Machine-learning estimates, not calculations

crystal & symmetry & system & functional & remark & result \\
\hline
wurtzite GaN & - & nearest-neighbor pair of a Na_i interstitial and interstitial F & surrogate HSE06 & - & binding energy of the pair in charge state 0 0.85 eV \\
SiC & - & interstitially diffusing Zr in the +2 charge state, 4H & estimated r2SCAN & - & migration barrier 2.25 eV \\
tetragonal rutile SnO2 & - & complex of aluminum on the tin site and a Be_Sn substitution & surrogate HSE06 & shallow levels aren't counted & transition level above valence band (0/-1) 1.17 eV \\
InGaZnO4 & P2/m & silver substituting for gallium paired with titanium substituting for indium, an ordered alloy & ML-HSE06 & shallow levels aren't counted & ε(0/-1) − E_V 1.22 eV \\
Al2O3 & R-3c & interstitial Pd [+1], corundum & estimated r2SCAN & - & rate-limiting migration barrier 1.98 eV \\
monoclinic HfO2 & - & complex of Nb substituting for Hf and Ti replacing a Hf atom & ML-estimated HSE06 & shallow levels aren't counted & +2/+1 thermodynamic level (from VBM) 0.13 eV \\
monoclinic ZrO2 & P21/c & Ca_Zr-Mo_Zr complex & ML-predicted HSE06 & - & energy gain upon Ca_Zr(-2) + Mo_Zr(+1) → Ca_Zr–Mo_Zr(-1) 0.6 eV \\
wurtzite AlN & P63mc & 1NN complex of one Ga atom in place of a host Al atom with an extra Al atom between lattice sites & surrogate HSE06 & shallow levels aren't counted & thermodynamic charge transition level (+2/+1) from the valence band 3.52 eV \\
diamond & - & Al occupying one C site as a nearest neighbour of Bi at a site normally held by C & ML-HSE06 & - & binding energy of the complex formed via Al_C(-1) + Bi_C(+1) → Al_C–Bi_C(0) 1.02 eV \\
cubic Y2O3 & - & substitutional nitrogen on the oxygen sublattice next to a beryllium atom at an interstitial site & ML-estimated HSE06 & shallow levels aren't counted & +4/+2 level, VBM-referenced 1.11 eV \\
α-quartz GeO2 & - & interstitial K beside a S atom occupying an O site & ML-predicted HSE06 & shallow levels aren't counted & +2/+1 charge-state transition energy above the VBM 0.95 eV \\
β-Ga2O3 & - & single W atom replacing Ga and Ca at a site normally held by Ga on neighbouring sites & surrogate HSE06 & - & binding energy (positive if they attract) (Ca_Ga(-1) + W_Ga(+2) → Ca_Ga–W_Ga(+1)) 0.91 eV \\
HfZrO4 & Pc & In_Zr-V_O complex, an ordered alloy & ML-estimated HSE06 & - & binding energy of the complex formed via In_Zr(-1) + v_O(-1) → In_Zr–v_O(-2) 0.89 eV \\
fluorite CeO2 & - & Mn-on-Ce substitution and interstitial Na side by side & ML-HSE06 & shallow levels aren't counted & +1/0 ionization level above the VBM 1.68 eV \\
Si & - & diffusing C interstitials with charge -2, diamond-cubic & ML-predicted HSE06 & - & rate-limiting migration barrier 0.74 eV \\